Estimates for ideal, clean interfaces

| crystal | theory | remark | result |
|---|---|---|---|
| Cd(0001) bonded to CaSnO3(001) | surrogate r²SCAN+rVV10 | this method failed a lab check: a work of adhesion's change between two substrates | interfacial cleavage energy 0.81 J/m² |
| W(100) (Im-3m) grown on HfSi2(010) (Cmcm) | surrogate r²SCAN+rVV10 | - | work of separation (WoS) 4.91 J/m² |
| BaTiO3(010) (Amm2) grown on ZnGa2O4(110) (Fd-3m) | surrogate r²SCAN+rVV10 | - | work of separation (WoS) 2.47 J/m² |
| LiI(100) (Fm-3m) grown on TiCoSb(110) (F-43m) | surrogate r²SCAN+rVV10 | - | work of separation (WoS) 0.64 J/m² |
| BaMoO3(110) (Pm-3m) grown on Ta2C(01-11) (P-3m1) | surrogate r²SCAN+rVV10 | - | work of separation (WoS) 2.54 J/m² |
| HfSiS(001) (P4/nmm) grown on BaZrO3(110) (Pm-3m) | surrogate r²SCAN+rVV10 | this method failed a lab check: work of separation | work of separation (WoS) 0.92 J/m² |
| ScB2(0001) (P6/mmm) grown on ZnO(0001)A (P63mc) | surrogate r²SCAN+rVV10 | this method failed a lab check: work of separation | work of separation (WoS) 5.1 J/m² |
| Mg(0001) bonded to Hf-terminated HfB2(0001) | surrogate r²SCAN+rVV10 | this method has passed no lab check, and failed one on pairs that react | interfacial cleavage energy 2.63 J/m² |
| MgBr2(0001) (P-3m1) grown on BiTaO4(010) (Pnna) | surrogate r²SCAN+rVV10 | - | work of separation (WoS) 0.17 J/m² |
| Ir(111) (Fm-3m) grown on MgCu2(100) (Fd-3m) | surrogate r²SCAN+rVV10 | - | work of separation (WoS) 3.75 J/m² |
| FeAl3Si2(001) (Pbcn) grown on InP(110) (F-43m) | surrogate r²SCAN+rVV10 | this method failed a lab check: work of separation | work of separation (WoS) 1.83 J/m² |
| I4/mmm NbGa3(101) on P212121 ZnO2H2(001) | surrogate r²SCAN+rVV10 | this method failed a lab check: work of separation | work of separation (WoS) 1.35 J/m² |
| NiSi2(110) (Fm-3m) grown on Cu2HgGeS4(001) (I-42m) | surrogate r²SCAN+rVV10 | this method failed a lab check: work of separation | work of separation (WoS) 0.77 J/m² |
| MoP(0001) (P-6m2) grown on Hf(0001) (P63/mmc) | surrogate r²SCAN+rVV10 | - | work of separation (WoS) 5.74 J/m² |
| FeNi3(111) (Pm-3m) grown on Si(111) (Fd-3m) | surrogate r²SCAN+rVV10 | this method failed a lab check: work of separation | work of separation (WoS) 3.52 J/m² |
| Pm-3m BaNbO3(100) on Fm-3m AgBr(100) | surrogate r²SCAN+rVV10 | this method failed a lab check: work of separation | work of separation (WoS) 1.28 J/m² |
| P4/mmm NbIr(100) on I-42d MgSiAs2(100) | surrogate r²SCAN+rVV10 | this method failed a lab check: work of separation | work of separation (WoS) 3.16 J/m² |
| HfMo2(100) (Fd-3m) grown on Sr4P2O(001) (I4/mmm) | surrogate r²SCAN+rVV10 | this method failed a lab check: work of separation | work of separation (WoS) 2 J/m² |
| LiZnN(110) (F-43m) grown on AlGaAs2(100) (P-4m2) [zincblende (110)] | surrogate r²SCAN+rVV10 | - | work of separation (WoS) 1.37 J/m² |
| Mo2GaC(10-10) (P63/mmc) grown on CuAu(101) (P4/mmm) | surrogate r²SCAN+rVV10 | - | work of separation (WoS) 1.94 J/m² |
| TiSi2(010) (Cmcm) grown on MgTe2O5(001) (Pbcn) | surrogate r²SCAN+rVV10 | this method failed a lab check: work of separation | work of separation (WoS) 1.94 J/m² |
| Ti5Se4(110) (I4/m) grown on Co2AlSi2(11-20) (P-3m1) | surrogate r²SCAN+rVV10 | - | work of separation (WoS) 1.5 J/m² |
| I4/mmm Sr2TiO4(001) on P4/nmm Bi2OS2(001) | surrogate r²SCAN+rVV10 | - | work of separation (WoS) 0.8 J/m² |
| RuO2(110) (P42/mnm) grown on Cs(100) (Im-3m) | surrogate r²SCAN+rVV10 | - | work of separation (WoS) 1.86 J/m² |
| Ir(111) (Fm-3m) grown on BaNiO3(11-20) (P63/mmc) | surrogate r²SCAN+rVV10 | this method failed a lab check: work of separation | work of separation (WoS) 1.86 J/m² |
| Ag2ZnSnS4(001) (I-42m) grown on Cu2ZnSnS4(001) (I-4) | surrogate r²SCAN+rVV10 | - | work of separation (WoS) 1.17 J/m² |
| WC(11-20) (P-6m2) grown on Nb3Au(110) (Pm-3n) | surrogate r²SCAN+rVV10 | - | work of separation (WoS) 5 J/m² |
| Fm-3m GdSb(100) on P21/m HfTe3(001) | surrogate r²SCAN+rVV10 | - | work of separation (WoS) 0.97 J/m² |
| Pm-3m CoGa(110) on P4mm BaTiO3(110) | surrogate r²SCAN+rVV10 | this method failed a lab check: work of separation | work of separation (WoS) 1.05 J/m² |
| Ni(001) on HfO2(110) (polar orthorhombic hafnia structure) | surrogate r²SCAN+rVV10 | this method failed a lab check: a work of adhesion's change between two substrates | interfacial cleavage energy 2.22 J/m² |
| Pd(110) (Fm-3m) grown on Pt3Ge2(100) (Pnma) | surrogate r²SCAN+rVV10 | - | work of separation (WoS) 3.65 J/m² |
| P6/mmm TaB2(0001) on P63/mmc LiO(10-12) | surrogate r²SCAN+rVV10 | this method failed a lab check: work of separation | work of separation (WoS) 7.28 J/m² |